Machine-learning estimates, not calculations

Calculations on the Nb-on-Si substitution next to S at a site normally held by O in α-quartz SiO2 with surrogate HSE06 (remark: shallow levels aren't counted) yield a position of the 0/-1 level above the VBM of 5.79 eV.
Calculations on the first-neighbour pair formed by a single H interstitial and an extra Cr atom between lattice sites in θ-Al2O3 with ML-predicted HSE06 (remark: shallow levels aren't counted) yield a ε(+3/+2) above the valence band maximum of 2.03 eV.
Calculations on the nearest-neighbour pair of one F atom in place of a host P atom and C occupying one In site in zinc-blende InP (space group F-43m) with ML-estimated HSE06 (remark: shallow levels aren't counted) yield a transition level for +1/0 relative to the VBM of 1.17 eV.
Calculations on a nearest-neighbor pair of sodium at a hafnium site and a N_O substitution in Hf0.5Zr0.5O2 in hafnia's polar orthorhombic form, with Hf and Zr in alternate (001) planes with ML-HSE06 (remark: shallow levels aren't counted) yield a ε(-1/-2) above the valence band maximum of 2.53 eV.
With ML-HSE06, we obtain for Si on O's site next to interstitial Co in polar orthorhombic HfO2 (remark: shallow levels aren't counted) a ε(+5/+3) − E_V of 2.5 eV.
With estimated HSE06, we obtain for the Mg_B-C_i pair in bulk hexagonal BN (remark: shallow levels aren't counted) an energy of the -1/-2 transition above the valence band top of 5.02 eV.
With ML-predicted HSE06, we obtain for As occupying one Si site immediately neighbouring Ag at a site normally held by Si in 4H-SiC (remark: shallow levels aren't counted) a position of the +1/0 level above the VBM of 0.52 eV.
Calculations on Fe on Ge's site next to Ga on Ge's site in rutile GeO2 with surrogate HSE06 (remark: shallow levels aren't counted) yield a E(0/-1) − E_VBM of 1.17 eV.
Calculations on one Li atom in an interstitial position directly beside the F-on-N substitution in wurtzite GaN with ML-predicted HSE06 (remark: shallow levels aren't counted) yield a transition level above valence band (+3/+1) of 1.96 eV.
With estimated HSE06, we obtain for Mg on Zr's site next to interstitial O in monoclinic ZrO2 (remark: shallow levels aren't counted) a 0/-2 level, VBM-referenced of 1.75 eV.
Calculations on the P_Ge-Li_i complex in germanium with ML-predicted HSE06 (remark: shallow levels aren't counted) yield a ε(+2/0) above the valence band maximum of 0.55 eV.
With ML-HSE06, we obtain for the Ag_La-N_O complex in hexagonal La2O3 (remark: shallow levels aren't counted) a E(0/-2) − E_VBM of 2.49 eV.
Calculations on a complex of a copper interstitial and a fluorine interstitial in silicon with ML-predicted HSE06 (remark: shallow levels aren't counted) yield a transition level above valence band (+2/0) of 0.27 eV.
With ML-estimated HSE06, we obtain for the Ge_Be-Ni_i pair in wurtzite BeO (remark: shallow levels aren't counted) a +3/+2 charge-state transition energy above the VBM of 2.48 eV.
Calculations on a complex of a Cl_As substitution and substitutional Fe on the Ga sublattice in zinc-blende GaAs with estimated HSE06 (remark: shallow levels aren't counted) yield a transition level above valence band (+1/-1) of 1.27 eV.
With ML-predicted HSE06, we obtain for interstitial Co adjacent to As on the O sublattice in hafnon (HfSiO4) (remark: shallow levels aren't counted) an energy of the -1/-2 transition above the valence band top of 6.34 eV.
Calculations on an extra Mn atom between lattice sites next to substitutional P on the Ti site in anatase (TiO2) with estimated HSE06 (remark: shallow levels aren't counted) yield a ε(+5/+4) − E_V of 1.6 eV.
Calculations on a Sb_Cd substitution next to a V_Cd vacancy in zinc-blende CdTe with surrogate HSE06 (remark: shallow levels aren't counted) yield a +1/-1 level, VBM-referenced of 0.35 eV.
Calculations on La on Zr's site next to Li on Si's site in zircon, ZrSiO4 with surrogate HSE06 (remark: shallow levels aren't counted) yield a transition level above valence band (+2/+1) of 0.1 eV.
Calculations on N on O's site next to interstitial vanadium (V, which isn't a vacancy) in beta-Ga2O3 (space group C2/m) with estimated HSE06 hybrid DFT (remark: shallow levels aren't counted) yield a transition level ε(0/+) measured from the VBM of 3.69 eV.
Calculations on a nearest-neighbor pair of a Na interstitial and a Ti atom occupying an Al site in rhombohedral LaAlO3 with ML-estimated HSE06 (remark: shallow levels aren't counted) yield a position of the +1/0 level above the VBM of 5.25 eV.
With ML-predicted HSE06, we obtain for N substituting for F next to a Nb_Ca substitution in fluorite CaF2 (remark: shallow levels aren't counted) a transition level above valence band (-1/-2) of 8.63 eV.
With ML-predicted HSE06, we obtain for an extra C atom between lattice sites adjacent to a single Mg atom replacing Cu in cuprite Cu2O (remark: shallow levels aren't counted) a ε(+1/0) above the valence band maximum of 0.68 eV.
With ML-estimated HSE06, we obtain for a complex of strontium replacing a zinc atom and titanium at a zinc site in zinc-blende ZnTe (remark: shallow levels aren't counted) a transition level for +2/+1 relative to the VBM of 0.44 eV.